A fitted model's guesses for possibly hypothetical materials (not calculations)

1. crystalline Nb3AlN4/a-HfSiO4 gate stack: ML-r²SCAN (remark: a learned potential made the glass) unrelaxed Wad 1.48 J m⁻²
2. crystalline WN on amorphous ZrO2 with 4.5 O/nm² between them: ML-r²SCAN (remark: a learned potential made the glass) unrelaxed Wad 4.22 J m⁻²
3. crystalline IrW/a-Al2O3 gate stack, with 4.5 interfacial O atoms per nm²: ML-r²SCAN (remark: a learned potential made the glass) unrelaxed Wad 2.14 J m⁻²
4. crystalline AuPt on amorphous HfO2: ML-r²SCAN (remark: a learned potential made the glass) unrelaxed Wad 0.98 J m⁻²
5. BaTl/a-HfO2 gate stack, with 4.5 interfacial O atoms per nm²: ML-r²SCAN (remark: a learned potential made the glass) unrelaxed Wad 2.78 J m⁻²
6. SnTl on amorphous ZrO2: ML-r²SCAN (remark: a learned potential made the glass) unrelaxed Wad 0.26 J m⁻²
7. largely disordered PtSc/a-Al2O3 gate stack, with 4.5 interfacial O atoms per nm²: ML-r²SCAN (remark: a learned potential made the glass) unrelaxed Wad 3.45 J m⁻²
8. CrLu on amorphous ZrO2: ML-r²SCAN (remark: a learned potential made the glass) unrelaxed Wad 4.28 J m⁻²
9. crystalline NbZrN2/a-HfSiO4 gate stack, with 2 interfacial O atoms per nm²: ML-r²SCAN (remark: a learned potential made the glass) unrelaxed Wad 2.66 J m⁻²
10. crystalline Ni3Al/a-HfO2 gate stack, with 4.5 interfacial O atoms per nm²: ML-r²SCAN (remark: a learned potential made the glass) unrelaxed Wad 3.21 J m⁻²
11. Zr3Pd on amorphous ZrO2: ML-r²SCAN (remark: a learned potential made the glass) unrelaxed Wad 3.96 J m⁻²
12. Mo3Ti/a-ZrO2 gate stack: ML-r²SCAN (remark: a learned potential made the glass) unrelaxed Wad 3.31 J m⁻²
13. crystalline Nb3ScC4/a-ZrO2 gate stack: ML-r²SCAN (remark: a learned potential made the glass) unrelaxed Wad 2.13 J m⁻²
14. IrTc/a-HfO2 gate stack, with 2 interfacial O atoms per nm²: ML-r²SCAN (remark: a learned potential made the glass) unrelaxed Wad 2.45 J m⁻²
15. crystalline AlV/a-ZrO2 gate stack: ML-r²SCAN (remark: a learned potential made the glass) unrelaxed Wad 2.78 J m⁻²
16. BeHf on amorphous HfSiO4: ML-r²SCAN (remark: a learned potential made the glass) unrelaxed Wad 2.93 J m⁻²